Rough figures, taken from calculations and perturbed at random

Calculations on C_Al–Ga_Al in alpha-Al2O3 (R-3c) with approximate HSE06 yield a binding energy (positive if they attract) (C_Al(+2) + Ga_Al(0) → C_Al–Ga_Al(+2)) of 0.38 eV.
With approximate HSE06, we obtain for Mg_Zr–Ti_Zr in monoclinic ZrO2 (P21/c) (remark: the host may rearrange around Mg_Zr–Ti_Zr(+1); the host may rearrange around Mg_Zr(+1)) a binding energy (positive if they attract) (Mg_Zr(+1) + Ti_Zr(0) → Mg_Zr–Ti_Zr(+1)) of -0.06 eV.
With approximate HSE06, we obtain for V_Hf–H_i in polar orthorhombic HfO2 (Pca21) (remark: the host may rearrange around v_Hf–H_i(+1); v_Hf(0) can rearrange into a lower defect; the host may rearrange around v_Hf(0); v_Hf can rearrange into a lower defect) a binding energy (positive if they attract) (v_Hf(0) + H_i(+1) → v_Hf–H_i(+1)) of 1.61 eV.
Calculations on As_C–B_C in diamond (C) with approximate HSE06 yield a binding energy (positive if they attract) (between neutral defects) of 6.3 eV.
Calculations on Sc_Ga–Be_i in wurtzite GaN (P63mc) with approximate HSE06 yield a binding energy (positive if they attract) (between neutral defects) of 0.92 eV.
Calculations on Ga_Zn–Ga_Zn in monoclinic InGaZnO4 (P2/m) (long-range-ordered alloy) with approximate HSE06 yield a binding energy (positive if they attract) (Ga_Zn(+1) + Ga_Zn(+1) → Ga_Zn–Ga_Zn(+2)) of -0.57 eV.
With approximate HSE06, we obtain for In_Ga–N_O in beta-Ga2O3 a binding energy (positive if they attract) (In_Ga(0) + N_O(+1) → In_Ga–N_O(+1)) of -0.23 eV.
With approximate HSE06, we obtain for Ge_Al–Si_Al in 2H-AlN a binding energy (positive if they attract) (Fermi level at mid-gap) of -0.69 eV.